Estimates, from a fitted model

ML-estimated bulk modulus [GPa]:
AlSrK<sub>2</sub>F<sub>7</sub>, 46
PdGa<sub>2</sub>, 110
Cs2HBrO, 15
Ag<sub>5</sub>ScGe<sub>3</sub>, 90
O<sub>7</sub>Pr<sub>2</sub>Ti<sub>2</sub> (space group Fd-3m), 180
SrGeOS2, 42
Eu<sub>2</sub>C<sub>2</sub>, 52
Ti<sub>2</sub>AlC<sub>0.58</sub>N<sub>0.42</sub>, 150
Sn<sub>4</sub>ScSrN<sub>7</sub>, 150
RbSe, 16
Ba0.95Sr0.05, 10
LaMn<sub>0.71</sub>Ga<sub>0.29</sub>O<sub>3</sub>, 160
LiLu, 33
Ga<sub>2</sub>Be<sub>3</sub>Si<sub>6</sub>O<sub>18</sub>, 170
In<sub>136</sub>Li<sub>24</sub>, 38
Mg<sub>7</sub>Mo<sub>3</sub>, 75
ScSrSi<sub>4</sub>N<sub>7</sub> (space group P6<sub>3</sub>mc), 190
In<sub>0.06</sub>Ga<sub>1.66</sub>B<sub>0.26</sub>S<sub>3</sub>, 47
Ba<sub>0.488</sub>Al<sub>0.122</sub>Mg<sub>0.45</sub>Fe<sub>1.94</sub>O<sub>4</sub>, 110
lanthanum digermanide, 71
Ru<sub>4</sub>DyP<sub>12</sub>, 180
Co<sub>3</sub>Li<sub>2</sub>K<sub>3</sub>Cl<sub>11</sub>, 19
FeCrO<sub>4</sub>, 70
In<sub>9</sub>Li<sub>3</sub>Ba<sub>4</sub>I<sub>12</sub>O<sub>13</sub>, 30
CaZnPt<sub>2</sub>O<sub>6</sub> (space group C2/c), 160
Mg<sub>3</sub>In<sub>2</sub>Y<sub>3</sub>Se<sub>2</sub>S<sub>9</sub>, 62
HoAl2O4, 190
iron sesquisulfide, 62
Nb<sub>0.59</sub>Mo<sub>0.41</sub>, 210
Mn0.85Cd0.15P4, 100
Zn<sub>0.9</sub>Ni<sub>0.1</sub>S, 73
MgAs2 (space group Pc), 42